Estimates for ideal, clean interfaces

Within ML-r2SCAN+rVV10, Pd(001) bonded to Ni2Si(210) (remark: this method has passed no lab check, and failed one on pairs that react) is found to have a W_sep of 4.1 J m⁻². VIr3(110) (Pm-3m)/CuGaS2(101) (I-42d) was studied in ML-r2SCAN+rVV10 (remark: this method failed a lab check: work of separation), where its W_sep equals 2.3 J m⁻². Within ML-r2SCAN+rVV10, PrScO3(001) (Pnma)/LaCuOS(102) (P4/nmm) is found to have a W_sep of 1.2 J m⁻². LaCuO3(01-12) (R-3c)/NiSi2(110) (Fm-3m) was studied in ML-r2SCAN+rVV10, where its W_sep equals 4.4 J m⁻². Within ML-r2SCAN+rVV10, ZrO2(210) (Pca2_1)/SrCO3(001) (Pnma) is found to have a W_sep of 1.4 J m⁻². Within ML-r2SCAN+rVV10, F-43m AlP(100) on P-4m2 InGaP2(112) [zincblende (110)] is found to have a W_sep of 1.5 J m⁻². Within ML-r2SCAN+rVV10, Na(100) (Im-3m)/NbIr3(110) (Pm-3m) is found to have a W_sep of 2 J m⁻². Pm-3m VTc(110) on C2/m CuAl(11-2) was studied in ML-r2SCAN+rVV10, where its W_sep equals 4 J m⁻². Within ML-r2SCAN+rVV10, TaSb2(10-1) (C2/m)/Ag(110) (Fm-3m) is found to have a W_sep of 1.3 J m⁻². Within ML-r2SCAN+rVV10, Zr2Si(101) (I4/mcm)/MgSe(100) (Fm-3m) (remark: this method failed a lab check: work of separation) is found to have a W_sep of 1.2 J m⁻². RuAl(100) (Pm-3m)/Zr3AlN(001) (Cmcm) was studied in ML-r2SCAN+rVV10, where its W_sep equals 5.6 J m⁻². WC(11-20) (P-6m2)/Ti3AlC(111) (Pm-3m) was studied in ML-r2SCAN+rVV10, where its W_sep equals 5.9 J m⁻². Within ML-r2SCAN+rVV10, P63/mmc Hf(0001) on P4/mmm MnPt(101) is found to have a W_sep of 4.3 J m⁻². Within ML-r2SCAN+rVV10, Fe3O4(110) (Fd-3m)/Mg2GeO4(110) (Fd-3m) (remark: this method failed a lab check: work of separation) is found to have a W_sep of 2.8 J m⁻². Within ML-r2SCAN+rVV10, Ni2Si(101) (Pnma)/AgInS2(110) (I-42d) (remark: this method failed a lab check: work of separation) is found to have a W_sep of 1.7 J m⁻². Within ML-r2SCAN+rVV10, W2B(101) (I4/mcm)/YB12(110) (Fm-3m) is found to have a W_sep of 4.9 J m⁻². Within ML-r2SCAN+rVV10, Pm-3m ScAl3(100) on Pbcn Rh2S3(010) (remark: this method failed a lab check: work of separation) is found to have a W_sep of 2.6 J m⁻². P6/mmm SrAg5(10-10) on I4/mmm MoSi2(001) was studied in ML-r2SCAN+rVV10, where its W_sep equals 2.1 J m⁻². Within ML-r2SCAN+rVV10, GdVO4(110) (I4_1/amd)/GaN(10-10) (P6_3mc) is found to have a W_sep of 1.1 J m⁻². LaTe(100) (Fm-3m)/Pd2B(010) (Pnnm) was studied in ML-r2SCAN+rVV10, where its W_sep equals 2.2 J m⁻². P63/mmc V2AlC(0001) on Fddd TiGe2(010) was studied in ML-r2SCAN+rVV10, where its W_sep equals 4.2 J m⁻². Mo2N(101) (I4_1/amd)/CdSe(100) (F-43m) was studied in ML-r2SCAN+rVV10 (remark: this method failed a lab check: work of separation), where its W_sep equals 2.1 J m⁻². Within ML-r2SCAN+rVV10, Ni3Se2(01-12) (R32)/BaTiO3(210) (P4mm) (remark: this method failed a lab check: work of separation) is found to have a W_sep of 0.5 J m⁻². Within ML-r2SCAN+rVV10, NaF(100) (Fm-3m)/Cd2GeAs4(001) (Pnma) is found to have a W_sep of 0.2 J m⁻². Within ML-r2SCAN+rVV10, TaO2(100) (P4_2/mnm)/InN(10-10) (P6_3mc) (remark: this method failed a lab check: work of separation) is found to have a W_sep of 1.7 J m⁻². Within ML-r2SCAN+rVV10, Cd(0001) bonded to W-terminated WC(0001) (remark: this method has passed no lab check, and failed one on pairs that react) is found to have a W_sep of 2.4 J m⁻². NbO(110) (Pm-3m)/BaS(100) (Fm-3m) was studied in ML-r2SCAN+rVV10 (remark: this method failed a lab check: work of separation), where its W_sep equals 0.7 J m⁻². Within ML-r2SCAN+rVV10, PrScO3(001) (Pnma)/InGaO3(0001) (P6_3/mmc) is found to have a W_sep of 1.9 J m⁻². Within ML-r2SCAN+rVV10, LiPb(11-20) (R-3m)/Ti5Si3(10-11) (P6_3/mcm) is found to have a W_sep of 1.9 J m⁻². Fm-3m Pt(110) on Fm-3m Ag(100) was studied in ML-r2SCAN+rVV10, where its W_sep equals 2.9 J m⁻². CuPN2(110) (I-42d)/YCuS2(100) (Pnma) was studied in ML-r2SCAN+rVV10, where its W_sep equals 1.2 J m⁻². AlTi4N3(0001) (P6_3/mmc)/Bi2O3(010) (P2_1/c) was studied in ML-r2SCAN+rVV10 (remark: this method failed a lab check: work of separation), where its W_sep equals 2.2 J m⁻².